Ba₃Te₆As₂S₂₃ (space group P2₁/c) was studied in ML-r2SCAN+rVV10, where its magnetization M equals 0.000 μ_B/atom.